Neural-network predictions for materials that may not exist

Crystal, Space group, Theory, Remark, Result
"a-Fe–Si–B–C (16 at.% Fe, 29 at.% Si, 35 at.% B and 20 at.% C, ρ = 2.464 g/cm³)", -, ML-DFT-r2SCAN, a learned potential made the glass, total dielectric constant (electronic + ionic) 18
Pb(111) contact to monolayer SnS, -, ML-r²SCAN+rVV10 with HSE06 band edges, this method failed a lab check, n-type Schottky barrier 0.8 eV
Ta2Lu2Ca3Te3O20, "C2/c, No. 15", ML-DFT-HSE06, -, predicted energy gap 4.7 eV
Cu2ZnSrO4, "P2/m, No. 10", ML-DFT-r2SCAN, -, "lattice contribution to the thermal conductivity at 300 K (directional average, single isotope per element, r2SCAN + BTE) 4 W/(m·K)"